## orthorhombic InTeI (space group Pmn21)
ML-hybrid DFT (HSE06) results
estimated band gap: 2.2 eV

## tetragonal Na2Ca2TeO8 (space group I-42d)
ML-hybrid DFT (HSE06) results
estimated band gap: 4.2 eV

## NaAl3O6H2 (space group R-3m)
ML-hybrid DFT (HSE06) results
estimated band gap: 7.4 eV

## delafossite YbAgO2
ML-hybrid DFT (HSE06) results
estimated band gap: 3.5 eV

## monoclinic PaPtI (space group P21/c)
ML-hybrid DFT (HSE06) results
estimated band gap: 0.1 eV

## monoclinic Fr2Ca6Pu2Ag2S11 (space group P21/c)
ML-hybrid DFT (HSE06) results
estimated band gap: 2.2 eV

## monoclinic Sc2IrO5 (space group P21/c)
ML-hybrid DFT (HSE06) results
estimated band gap: 1.2 eV

## rhombohedral CaSc8Ti2In12Cu (space group R-3m)
ML-hybrid DFT (HSE06) results
estimated band gap: 0.0 eV

## Sc3InO6 (space group Ia-3)
ML-hybrid DFT (HSE06) results
estimated band gap: 4.7 eV

## NaLiSi4O9 (space group Pc)
ML-hybrid DFT (HSE06) results
estimated band gap: 6.8 eV

## Na7AgSi4O12 (space group C2/m)
ML-G0W0 with spin-orbit coupling results
estimated band gap: 5.7 eV

## tetragonal SbFeBr4 (space group P4/nnc)
ML-hybrid DFT (HSE06) results
estimated band gap: 2.3 eV